According to ML-DFT (r2SCAN), Na2Ti2VPo6 [C2/m] has a square root of the mean-square Fermi velocity of 1.80 ×10⁵ m/s.
At the ML-r2SCAN+rVV10 level, AgCo3Se8 [C2/m] shows a 650 nm reflectance of 46.9 %.